Predictions of a model fitted to DFT for materials that may not exist (not calculations).

When InGaP₂(110) contacted by PtGa₂ is calculated with ML-DFT (r2SCAN), the interfacial energy is 0.78 J m⁻². When Sr₀.₆Al₀.₄O₁.₂ in contact with GaN is calculated with ML-r2SCAN with hybrid band edges (remark: a learned potential made the glass; this method failed a lab check), the conduction-band offset (Sr₀.₆Al₀.₄O₁.₂ minus GaN) is 1.80 eV.